Output of a DFT surrogate (not calculations)

With ML-r2SCAN+rVV10, we obtain for HfGeS3 (space group Pnma) an isotope-pure κ_ph at T = 300 K, averaged over directions (BTE, r2SCAN) of 3.7 W/(m·K).

With ML-r2SCAN+rVV10 with HSE06 band edges, we obtain for R-3m Bi2Te3(0001) on F-43m YPtSb(110) a valence band offset ΔE_v (positive if lower in YPtSb) of -1.14 eV.

With ML-r2SCAN with HSE06 band edges, we obtain for arsenic on the tantalum site (As_Ta) in TaAsO5 (space group P21/c) (remark: further charges may be stable) a (0/−1) charge transition level above the VBM of 3.64 eV.

Calculations on BaSr3Te2O6 (space group Pmm2) with ML-HSE06 yield an estimated VBM–CBM gap of 1.66 eV.

With an ML model of a learned potential, we obtain for amorphous As63Y23La14 oxynitride with 29% N a density of 4.84 g/cm^3.

Calculations on a TiN (100) contact to ZrGeO4 (112) with ML-r2SCAN+rVV10 with HSE06 band edges (remark: this method failed a lab check) yield a Schottky barrier Φ_n of 1.70 eV.

With ML-r2SCAN+rVV10, we obtain for TeMn(001) (space group C2/m) a surface energy σ of 0.22 J m-2.

Calculations on MnIr5Al4 (space group P4/mmm) with ML-r2SCAN yield a rigidity modulus of 135 GPa.

With ML-r2SCAN, we obtain for ErGa2 on AlGaN2(000-1) an interfacial energy of 0.91 J m-2.

Calculations on Ir in Au at 750 K with ML-r2SCAN yield a ΔG_seg (bulk → GB) of -0.06 eV.

With ML-r2SCAN, we obtain for Sr2Ag5Zn12 (space group R-3m) an E_form of -0.15 eV per atom.

Calculations on CeTiO4 (space group Pc) with ML-r2SCAN+U+rVV10 yield a rigidity modulus of 70 GPa.

With ML-r2SCAN+U and HSE06, we obtain for Ti2InO4 (space group C2/c) a low-frequency dielectric constant of 28.9.

With ML-HSE06, we obtain for SrRhGeSb (space group P4/nmm) an estimated VBM–CBM gap of 0.00 eV.

Calculations on amorphous Ge0.37As0.19S0.44 with ML-r2SCAN with HSE06's shift (remark: a learned potential made the glass; this method failed a lab check) yield an estimated Tauc band gap of 1.20 eV.

With an ML model of a learned potential, we obtain for amorphous Al65Se28La7 oxide a density of 3.57 g/cm^3.

Calculations on amorphous Zr0.44La0.26Hf0.2Ti0.1O1.87 with ML-r2SCAN with HSE06's shift (remark: a learned potential made the glass; this method failed a lab check) yield an estimated Tauc band gap of 4.68 eV.

Calculations on monolayer ZrS2 contacted by RuAl (110) with ML-r2SCAN+rVV10 with HSE06 band edges (remark: this method failed a lab check) yield a Schottky barrier Φ_n of 0.57 eV.

With ML-r2SCAN, we obtain for a neutral missing bismuth atom (v_Bi) in KNbMo2Bi6 (space group P-62m) (under bismuth-rich conditions) an E_form of 1.55 eV.

With ML-r2SCAN, we obtain for SrIn (space group Pm-3m) an E_form of -0.54 eV per atom.

With ML-r2SCAN, we obtain for Ga-doped Al at 400 K a ΔG_seg (bulk → GB) of -0.24 eV.

Calculations on a Co2Si (101)/Ni2Si (100) stack with ML-r2SCAN+rVV10 (remark: this method failed a lab check) yield an ideal work of separation of 4.65 J m-2.

With ML-r2SCAN+rVV10 with HSE06 band edges, we obtain for monolayer GaSe contacted by NiAl (110) (remark: this method failed a lab check) a Schottky barrier Φ_n of 1.03 eV.

With ML-r2SCAN+rVV10 with HSE06 band edges, we obtain for aluminum at the zinc position (Al_Zn) in Zn2TeSe (space group P-4m2) (growth conditions giving the lowest defect formation energy) (remark: further charges may be stable) a defect formation enthalpy with the Fermi energy at midgap of 0.08 eV.